Surrogate-model predictions

| crystal | method | remark | work of separation [J/m²] |
|---|---|---|---|
| Fd-3m LiZn(111) on R-3m Bi3Se4(0001) | ML-estimated r2SCAN+rVV10 | - | 1.2 |
| TaN(11-20) (P-62m) on a ThGe(100) substrate | ML-estimated r2SCAN+rVV10 | - | 2.1 |
| Zn(0001) on an Ir(110) substrate | ML-estimated r2SCAN+rVV10 | - | 4.1 |
| TiAl3(001) on an AlInP2(001) [zincblende (100)] substrate | ML-estimated r2SCAN+rVV10 | this method failed a lab check: work of separation | 2.2 |